Approximate values from a learned model:

According to ML-DFT-r2SCAN, the Hf–Ti exchange defect in tetragonal CuTi4Hf [P4/mmm, tetragonal] (charge: 0) has a ΔE for site exchange of a nearby atom pair of 0.01 eV.
At the ML-r²SCAN+rVV10 with HSE06 band edges level, Ca3BiN(110) covered by PbF4(001) shows a band offset VBM(film) − VBM(substrate) of -3.85 eV.
According to ML-HSE06 with spin–orbit coupling, the In0.1875Ga0.8125As0.5Sb0.5/Al0.375Ga0.625As0.9375Sb0.0625 interface on a (001) GaAs substrate (remark: this method failed a lab check) has a band offset CBM(second layer) − CBM(first layer) of 0.22 eV.
At the ML-DFT-r2SCAN level, a-Na0.49Si0.45B0.06Ox (remark: a learned potential made the glass) shows an ε(0) of 5.88.
According to ML-DFT-r2SCAN, the (001) tetragonal Ga4AlIr6Ge surface [P4mm, tetragonal] has a surface energy σ of 1.00 J m-2.
According to ML-DFT-r2SCAN, a neutral missing rhodium atom (v_Rh) in rhombohedral Rh4CrGe2 [R-3m, rhombohedral] (rhodium-rich environment) has a defect formation energy of 1.31 eV.
At the ML-DFT-r2SCAN level, the (111) tetragonal Ag4Mg3Ca surface [P4/mmm, tetragonal] shows an adsorption energy of OH calculated with the r²SCAN functional of -1.75 eV.
According to ML-DFT-HSE06, triclinic NaLiH4C10O8 [P-1, triclinic] has an estimated band gap of 3.32 eV.
According to ML-r²SCAN on a learned potential's paths, sulfur diffusion via vacancies in trigonal InAsS [P3m1, trigonal] (path: the easiest) has an E_m of 1.17 eV.
According to ML-TASK, monoclinic Sn4Ra3BaO12 [C2, monoclinic] has an estimated band gap of 2.52 eV.
At the ML-r²SCAN with HSE06 band edges level, O vacancy in CaPbAl4O8 [P21] (in the growth that favours it most) (remark: further charges may be stable) shows a formation energy (E_F = E_g/2) of 2.37 eV.
At the ML-DFT-HSE06 level, niobium at the titanium position (Nb_Ti) in tetragonal Sn2TiO4 [P4_2/mbc, tetragonal] (remark: further charges may be stable) shows a (+/0) thermodynamic transition level above the valence band edge of 1.31 eV.